{"formula": "Nb21V2W", "sg": "I4/mmm", "xc": "ML-r²SCAN", "C66 [GPa]": 25.7}
{"formula": "La3Cd2In4", "sg": "P-6", "xc": "ML-r²SCAN", "minimum unscreened plasma energy over polarizations [eV]": 1.63}